Estimates, from a fitted model

For each compound: ML-estimated lattice constant a [Å]; ML-estimated total thermal conductivity [W/(m K)]; ML-estimated bulk modulus [gigapascals]
CuNb$_{9}$Y$_{7}$ [#174] = 8.1, 7.7, 87
W$_{2}$ScKS$_{8}$ [#164] = 6.6, 2.02, 19.9
Li$_{0.94}$Na$_{0.06}$Cr$_{2}$AgSe$_{4}$ [#122] = 6.29, 0.97, 58
NiAlHf [#194] = 6.8, 13.6, 153
MoBr$_{6}$ [#148] = 7.1, 1.00, 11.5
HgY$_{2}$S$_{4}$ [#227] = 11.1, 1.88, 72
CaLiO [#187] = 3.72, 53, 47.2
EuCoPO [P4/nmm] = 3.85, 7.8, 86
CuP$_{2}$S [#139] = 4.65, 3.50, 70
PdZnCa$_{3}$O$_{6}$ [#167] = 9.3, 1.80, 136
Cd$_{3}$Ga$_{7}$Yb [#167] = 9.4, 18.5, 65
Rb$_{3}$N [#194] = 5.95, 1.20, 10.6
SnEuLi [#216] = 6.07, 2.69, 34.6
NiDyPS [#166] = 3.88, 11.8, 111
HgTe$_{0.9}$S$_{0.1}$ [#216] = 7.0, 0.80, 46.2
RuIrAlHf [#216] = 6.26, 8.1, 248
Au$_{3}$Co [#221] = 3.93, 42.2, 162
SmAg3.2Au0.8Cd2 [I4/mmm, tetragonal] = 7.9, 28.1, 82
V$_{2}$TbCs$_{3}$O$_{8}$ [#164] = 6.09, 1.52, 44.8
FeCd$_{0.4}$Cu$_{0.6}$Mn$_{0.03}$O$_{2}$ [#166] = 4.15, 4.63, 151
CdCu$_{2}$GeSe$_{3.3}$S$_{0.7}$ [#121] = 5.64, 1.63, 66
Co$_{29}$Dy$_{3}$Si$_{4}$O$_{10}$ [#129] = 7.4, 5.4, 184
CaRh$_{1.29}$V$_{0.493}$Al$_{0.087}$As$_{2}$ [#139] = 4.75, 5.9, 93
InZr$_{2}$Ge$_{2}$ [#136] = 5.77, 13.6, 113
Mn2.7CoCu0.3N0.74 [Pm-3m] = 4.04, 10.8, 142
AuCoCrAl [#225] = 5.94, 14.6, 162
Co$_{3}$CdO [#221] = 3.79, 12.7, 165
GeMoO [#129] = 3.84, 12.3, 184
HoAsSe4 [I41/acd] = 9.4, 1.26, 42.9
La$_{1.3}$Ba$_{1.7}$Cu$_{3}$O$_{7.1}$ [#123] = 3.84, 7.1, 112
Ba3Y2Zn5O11 [F-43m] = 9.2, 2.09, 111
Ni$_{2}$Li$_{2}$BaGe$_{2}$ [#166] = 4.61, 10.2, 48.7